β-In0.25Ga1.75O3/β-AlIn0.25Ga0.75O3 on β-AlGaO3(−201) by an ML model of a dielectric-dependent hybrid with spin–orbit coupling (remark: this method failed a lab check) => valence band offset E$_{v}$(β-In$_{0.25}$Ga$_{1.75}$O$_{3}$) − E$_{v}$(β-AlIn$_{0.25}$Ga$_{0.75}$O$_{3}$) 0.21 eV
K$_{0.5}$Ag$_{0.5}$NbO$_{3}$/Ba$_{0.5}$Sr$_{0.5}$TiO$_{3}$ interface, coherently strained to (001)-oriented PbSnO$_{3}$ by an ML model of a dielectric-dependent hybrid with spin–orbit coupling (remark: this method failed a lab check) => valence band offset E$_{v}$(K$_{0.5}$Ag$_{0.5}$NbO$_{3}$) − E$_{v}$(Ba$_{0.5}$Sr$_{0.5}$TiO$_{3}$) 0.07 eV
SrGeO$_{3}$/SrSnO$_{3}$ interface, coherently strained to (001)-oriented CaZrO$_{3}$ by an ML model of a dielectric-dependent hybrid with spin–orbit coupling (remark: this method failed a lab check) => valence band offset E$_{v}$(SrGeO$_{3}$) − E$_{v}$(SrSnO$_{3}$) 0.88 eV
PbHf$_{0.75}$Ti$_{0.25}$O$_{3}$/Ba$_{0.5}$Sr$_{0.5}$ZrO$_{3}$ interface, coherently strained to (001)-oriented SrTiO$_{3}$ by an ML model of a dielectric-dependent hybrid with spin–orbit coupling (remark: this method failed a lab check) => valence band offset E$_{v}$(PbHf$_{0.75}$Ti$_{0.25}$O$_{3}$) − E$_{v}$(Ba$_{0.5}$Sr$_{0.5}$ZrO$_{3}$) 1.33 eV
β-Al$_{0.75}$Ga$_{1.25}$O$_{3}$/β-AlIn$_{0.5}$Ga$_{0.5}$O$_{3}$ interface, coherently strained to (010)-oriented β-Al$_{1.5}$In$_{0.25}$Ga$_{0.25}$O$_{3}$ by an ML model of a dielectric-dependent hybrid with spin–orbit coupling (remark: this method failed a lab check) => valence band offset E$_{v}$(β-Al$_{0.75}$Ga$_{1.25}$O$_{3}$) − E$_{v}$(β-AlIn$_{0.5}$Ga$_{0.5}$O$_{3}$) 0.02 eV
Ba$_{0.5}$Sr$_{0.5}$Hf$_{0.25}$Sn$_{0.75}$O$_{3}$/CaZrO$_{3}$ interface, coherently strained to (001)-oriented PbHf$_{0.25}$Ti$_{0.75}$O$_{3}$ by an ML model of a dielectric-dependent hybrid with spin–orbit coupling (remark: this method failed a lab check) => valence band offset E$_{v}$(Ba$_{0.5}$Sr$_{0.5}$Hf$_{0.25}$Sn$_{0.75}$O$_{3}$) − E$_{v}$(CaZrO$_{3}$) -0.29 eV
PbTiO$_{3}$/Sr$_{0.5}$Ca$_{0.5}$HfO$_{3}$ interface, coherently strained to (001)-oriented NaSbO$_{3}$ by an ML model of a dielectric-dependent hybrid with spin–orbit coupling (remark: this method failed a lab check) => valence band offset E$_{v}$(PbTiO$_{3}$) − E$_{v}$(Sr$_{0.5}$Ca$_{0.5}$HfO$_{3}$) 1.57 eV
NaTa$_{0.25}$Sb$_{0.75}$O$_{3}$/AgTaO$_{3}$ interface, coherently strained to (001)-oriented BiScO$_{3}$ by an ML model of a dielectric-dependent hybrid with spin–orbit coupling (remark: this method failed a lab check) => valence band offset E$_{v}$(NaTa$_{0.25}$Sb$_{0.75}$O$_{3}$) − E$_{v}$(AgTaO$_{3}$) -0.97 eV
β-Al$_{1.5}$In$_{0.5}$O$_{3}$/β-Al$_{0.75}$In$_{0.25}$GaO$_{3}$ interface, coherently strained to (−201)-oriented β-Al$_{0.5}$Ga$_{1.5}$O$_{3}$ by an ML model of a dielectric-dependent hybrid with spin–orbit coupling (remark: this method failed a lab check) => valence band offset E$_{v}$(β-Al$_{1.5}$In$_{0.5}$O$_{3}$) − E$_{v}$(β-Al$_{0.75}$In$_{0.25}$GaO$_{3}$) -0.08 eV
PbZr$_{0.5}$Sn$_{0.5}$O$_{3}$/AgTaO$_{3}$ interface, coherently strained to (001)-oriented Ba$_{0.5}$Ca$_{0.5}$Zr$_{0.75}$Ti$_{0.25}$O$_{3}$ by an ML model of a dielectric-dependent hybrid with spin–orbit coupling (remark: this method failed a lab check) => valence band offset E$_{v}$(PbZr$_{0.5}$Sn$_{0.5}$O$_{3}$) − E$_{v}$(AgTaO$_{3}$) 0.07 eV
BaTiO3/Ba0.5Ca0.5HfO3 on SrTiO3(001) by an ML model of a dielectric-dependent hybrid with spin–orbit coupling (remark: this method failed a lab check) => valence band offset E$_{v}$(BaTiO$_{3}$) − E$_{v}$(Ba$_{0.5}$Ca$_{0.5}$HfO$_{3}$) 0.79 eV
PbTiO3/Sr0.5Pb0.5HfO3 on CaZrO3(001) by an ML model of a dielectric-dependent hybrid with spin–orbit coupling (remark: this method failed a lab check) => valence band offset E$_{v}$(PbTiO$_{3}$) − E$_{v}$(Sr$_{0.5}$Pb$_{0.5}$HfO$_{3}$) 0.25 eV
β-Al$_{0.5}$Ga$_{1.5}$O$_{3}$/β-Al$_{1.25}$In$_{0.25}$Ga$_{0.5}$O$_{3}$ interface, coherently strained to (−201)-oriented β-Al$_{0.5}$In$_{0.5}$GaO$_{3}$ by an ML model of a dielectric-dependent hybrid with spin–orbit coupling (remark: this method failed a lab check) => valence band offset E$_{v}$(β-Al$_{0.5}$Ga$_{1.5}$O$_{3}$) − E$_{v}$(β-Al$_{1.25}$In$_{0.25}$Ga$_{0.5}$O$_{3}$) 0.18 eV
BiInO$_{3}$/SrHfO$_{3}$ interface, coherently strained to (001)-oriented PrScO$_{3}$ by an ML model of a dielectric-dependent hybrid with spin–orbit coupling (remark: this method failed a lab check) => valence band offset E$_{v}$(BiInO$_{3}$) − E$_{v}$(SrHfO$_{3}$) 1.23 eV
β-Al$_{0.75}$In$_{0.5}$Ga$_{0.75}$O$_{3}$/β-Al$_{0.5}$Ga$_{1.5}$O$_{3}$ interface, coherently strained to (−201)-oriented β-Al$_{1.25}$In$_{0.25}$Ga$_{0.5}$O$_{3}$ by an ML model of a dielectric-dependent hybrid with spin–orbit coupling (remark: this method failed a lab check) => valence band offset E$_{v}$(β-Al$_{0.75}$In$_{0.5}$Ga$_{0.75}$O$_{3}$) − E$_{v}$(β-Al$_{0.5}$Ga$_{1.5}$O$_{3}$) 0.37 eV
Ba0.5Ca0.5ZrO3/Ba0.5Sr0.5HfO3 on SrHf0.75Ti0.25O3(001) by an ML model of a dielectric-dependent hybrid with spin–orbit coupling (remark: this method failed a lab check) => valence band offset E$_{v}$(Ba$_{0.5}$Ca$_{0.5}$ZrO$_{3}$) − E$_{v}$(Ba$_{0.5}$Sr$_{0.5}$HfO$_{3}$) -0.01 eV
Ba$_{0.5}$Sr$_{0.5}$ZrO$_{3}$/Sr$_{0.5}$Ca$_{0.5}$ZrO$_{3}$ interface, coherently strained to (001)-oriented SrZr$_{0.25}$Sn$_{0.75}$O$_{3}$ by an ML model of a dielectric-dependent hybrid with spin–orbit coupling (remark: this method failed a lab check) => valence band offset E$_{v}$(Ba$_{0.5}$Sr$_{0.5}$ZrO$_{3}$) − E$_{v}$(Sr$_{0.5}$Ca$_{0.5}$ZrO$_{3}$) 0.04 eV
BiInO$_{3}$/Ba$_{0.5}$Pb$_{0.5}$SnO$_{3}$ interface, coherently strained to (001)-oriented SrTiO$_{3}$ by an ML model of a dielectric-dependent hybrid with spin–orbit coupling (remark: this method failed a lab check) => valence band offset E$_{v}$(BiInO$_{3}$) − E$_{v}$(Ba$_{0.5}$Pb$_{0.5}$SnO$_{3}$) 0.74 eV
K0.5Na0.5TaO3/KTaO3 on SrZr0.25Sn0.75O3(001) by an ML model of a dielectric-dependent hybrid with spin–orbit coupling (remark: this method failed a lab check) => valence band offset E$_{v}$(K$_{0.5}$Na$_{0.5}$TaO$_{3}$) − E$_{v}$(KTaO$_{3}$) -0.01 eV
K0.5Ag0.5NbO3/NaSbO3 on PbSn0.5Ti0.5O3(001) by an ML model of a dielectric-dependent hybrid with spin–orbit coupling (remark: this method failed a lab check) => valence band offset E$_{v}$(K$_{0.5}$Ag$_{0.5}$NbO$_{3}$) − E$_{v}$(NaSbO$_{3}$) 0.95 eV
KTaO$_{3}$/KTa$_{0.5}$Sb$_{0.5}$O$_{3}$ interface, coherently strained to (001)-oriented CaHf$_{0.5}$Sn$_{0.5}$O$_{3}$ by an ML model of a dielectric-dependent hybrid with spin–orbit coupling (remark: this method failed a lab check) => valence band offset E$_{v}$(KTaO$_{3}$) − E$_{v}$(KTa$_{0.5}$Sb$_{0.5}$O$_{3}$) 0.31 eV
β-Al0.5In0.25Ga1.25O3/β-Al1.5In0.25Ga0.25O3 on β-Al1.25In0.25Ga0.5O3(001) by an ML model of a dielectric-dependent hybrid with spin–orbit coupling (remark: this method failed a lab check) => valence band offset E$_{v}$(β-Al$_{0.5}$In$_{0.25}$Ga$_{1.25}$O$_{3}$) − E$_{v}$(β-Al$_{1.5}$In$_{0.25}$Ga$_{0.25}$O$_{3}$) 0.37 eV
β-Al1.25Ga0.75O3/β-Al0.75Ga1.25O3 on β-Al0.5In0.25Ga1.25O3(010) by an ML model of a dielectric-dependent hybrid with spin–orbit coupling (remark: this method failed a lab check) => valence band offset E$_{v}$(β-Al$_{1.25}$Ga$_{0.75}$O$_{3}$) − E$_{v}$(β-Al$_{0.75}$Ga$_{1.25}$O$_{3}$) -0.10 eV
NaTa$_{0.5}$Sb$_{0.5}$O$_{3}$/LaGaO$_{3}$ interface, coherently strained to (001)-oriented SrTiO$_{3}$ by an ML model of a dielectric-dependent hybrid with spin–orbit coupling (remark: this method failed a lab check) => valence band offset E$_{v}$(NaTa$_{0.5}$Sb$_{0.5}$O$_{3}$) − E$_{v}$(LaGaO$_{3}$) -0.53 eV
SrSnO$_{3}$/BaZr$_{0.5}$Ge$_{0.5}$O$_{3}$ interface, coherently strained to (001)-oriented BaHf$_{0.25}$Ti$_{0.75}$O$_{3}$ by an ML model of a dielectric-dependent hybrid with spin–orbit coupling (remark: this method failed a lab check) => valence band offset E$_{v}$(SrSnO$_{3}$) − E$_{v}$(BaZr$_{0.5}$Ge$_{0.5}$O$_{3}$) -0.48 eV
KTaO3/BaGeO3 on BaZrO3(001) by an ML model of a dielectric-dependent hybrid with spin–orbit coupling (remark: this method failed a lab check) => valence band offset E$_{v}$(KTaO$_{3}$) − E$_{v}$(BaGeO$_{3}$) -0.16 eV
β-Al$_{1.25}$Ga$_{0.75}$O$_{3}$/β-Al$_{0.5}$In$_{0.25}$Ga$_{1.25}$O$_{3}$ interface, coherently strained to (−201)-oriented β-Al$_{0.5}$Ga$_{1.5}$O$_{3}$ by an ML model of a dielectric-dependent hybrid with spin–orbit coupling (remark: this method failed a lab check) => valence band offset E$_{v}$(β-Al$_{1.25}$Ga$_{0.75}$O$_{3}$) − E$_{v}$(β-Al$_{0.5}$In$_{0.25}$Ga$_{1.25}$O$_{3}$) -0.47 eV
K$_{0.5}$Ag$_{0.5}$NbO$_{3}$/Na$_{0.5}$Ag$_{0.5}$Nb$_{0.25}$Sb$_{0.75}$O$_{3}$ interface, coherently strained to (001)-oriented KNbO$_{3}$ by an ML model of a dielectric-dependent hybrid with spin–orbit coupling (remark: this method failed a lab check) => valence band offset E$_{v}$(K$_{0.5}$Ag$_{0.5}$NbO$_{3}$) − E$_{v}$(Na$_{0.5}$Ag$_{0.5}$Nb$_{0.25}$Sb$_{0.75}$O$_{3}$) 0.04 eV
AgNbO$_{3}$/Sr$_{0.5}$Pb$_{0.5}$HfO$_{3}$ interface, coherently strained to (001)-oriented K$_{0.5}$Ag$_{0.5}$NbO$_{3}$ by an ML model of a dielectric-dependent hybrid with spin–orbit coupling (remark: this method failed a lab check) => valence band offset E$_{v}$(AgNbO$_{3}$) − E$_{v}$(Sr$_{0.5}$Pb$_{0.5}$HfO$_{3}$) -0.13 eV
PbSnO$_{3}$/BaSn$_{0.25}$Ti$_{0.75}$O$_{3}$ interface, coherently strained to (001)-oriented PrScO$_{3}$ by an ML model of a dielectric-dependent hybrid with spin–orbit coupling (remark: this method failed a lab check) => valence band offset E$_{v}$(PbSnO$_{3}$) − E$_{v}$(BaSn$_{0.25}$Ti$_{0.75}$O$_{3}$) 0.55 eV
NaNbO$_{3}$/Sr$_{0.5}$Pb$_{0.5}$TiO$_{3}$ interface, coherently strained to (001)-oriented KTaO$_{3}$ by an ML model of a dielectric-dependent hybrid with spin–orbit coupling (remark: this method failed a lab check) => valence band offset E$_{v}$(NaNbO$_{3}$) − E$_{v}$(Sr$_{0.5}$Pb$_{0.5}$TiO$_{3}$) -0.87 eV
β-Al$_{0.75}$Ga$_{1.25}$O$_{3}$/β-AlGaO$_{3}$ interface, coherently strained to (010)-oriented β-Al$_{0.5}$Ga$_{1.5}$O$_{3}$ by an ML model of a dielectric-dependent hybrid with spin–orbit coupling (remark: this method failed a lab check) => valence band offset E$_{v}$(β-Al$_{0.75}$Ga$_{1.25}$O$_{3}$) − E$_{v}$(β-AlGaO$_{3}$) 0.03 eV